Properties predicted by machine learning for possibly hypothetical materials (not simulated directly).

Calculations on a BaSn0.5Ti0.5O3/SrGeO3 heterostructure, strained to PbZr0.75Sn0.25O3 (001) with an ML model of a dielectric-dependent hybrid+SOC (remark: this method failed a lab check) yield a hole barrier from the first layer into the second of -0.39 eV.

With ML-hybrid DFT (HSE06), we obtain for NbIn36Te18Se17 (P3m1) a predicted band gap of 0.68 eV.

Calculations on amorphous Sn0.56Zn0.2In0.13Hf0.11O1.735 with ML-DFT (r2SCAN) (remark: a learned potential made the glass) yield a static dielectric constant of 15.4.

With ML-DFT (r2SCAN), we obtain for CdSe2O7 (P-1) a static dielectric constant of 5.96.

Calculations on P63/mmc MoTe2(0001) on C2/c Al2Ge2O7(11-1) with ML-r2SCAN+rVV10 (remark: this method failed a lab check) yield a work of separation of 0.26 J/m².

With ML-DFT (r2SCAN), we obtain for the (10-11) facet of AuYSi (P63mc) a surface energy of 1.36 J/m2.

With ML-DFT (r2SCAN), we obtain for Nb2MnO3 (P4/mmm) (remark: without LO-TO splitting) a highest zone-center phonon of 590 cm-1.

Calculations on Mg5Ga2 on GaN(10-10) with ML-DFT (r2SCAN) yield an interface energy of 0.76 J/m².

With ML-r2SCAN with HSE06's shift, we obtain for amorphous Ge22Sb21Te57 (remark: a learned potential made the glass; this method failed a lab check) a predicted Tauc gap of 0.56 eV.

With ML-r2SCAN+rVV10, we obtain for Pb (100)/ML GaS a unrelaxed work of separation of 0.25 J/m².

With ML-PBEsol+SOC, we obtain for Sc4GeS3 (R-3m) a resistivity at 300 K of 31.3 μΩ cm.

Calculations on B2MoO6 (P-31m) with ML-DFT (r2SCAN) yield a predicted band gap of 1.65 eV.

With ML-r2SCAN+rVV10, we obtain for a neutral Sn-site vacancy (VSn) in SnSr3S4 (Pmm2) (Sn-rich) a formation energy of 1.25 eV.

Calculations on Pd3OsSi4 (Im-3m) with ML-DFT (r2SCAN) yield a predicted band gap of 0.00 eV.

Calculations on Pt3Sc2Ge2 (Pbam) with ML-DFT (r2SCAN) (remark: without LO-TO splitting) yield a highest zone-center phonon of 291 cm-1.

Calculations on SnGeTe4 (Ibam) with ML-r2SCAN+rVV10 yield a mean lattice thermal conductivity with one isotope of each element at 300 K by the Boltzmann equation in r2SCAN of 0.94 W/(m K).

Calculations on C10H9BrCuNS (P-1) with ML-DFT (r2SCAN) (remark: without LO-TO splitting) yield a highest zone-center phonon of 3139 cm-1.

With ML-hybrid DFT (HSE06), we obtain for PbRb4Ge2O8 (Ibam) a predicted band gap of 3.31 eV.

Calculations on the (0001) facet of Hf3O (P6322) with ML-RPBE yield an adsorption energy of N by RPBE of -2.87 eV.

Calculations on Sr4AsI5 (P2/m) with ML-DFT (r2SCAN) yield a static dielectric constant of 7.8.

With ML-DFT (r2SCAN), we obtain for ZnErYLaSi24 (P-4m2) a plasma frequency of 2.91 eV.

Calculations on one manganese and one arsenic atom with their lattice sites swapped in MnAs2Se4 (R-3m) (charge: 0) with ML-r2SCAN+rVV10 yield an energy to exchange two nearby atoms of 0.27 eV.

Calculations on LaSrPTe (R3m) with ML-r2SCAN and r2SCAN+rVV10 yield a static dielectric constant of 17.7.

With ML-DFT (r2SCAN), we obtain for CuPd3Sr2 (P63/mmc) a formation energy of -0.51 eV/atom.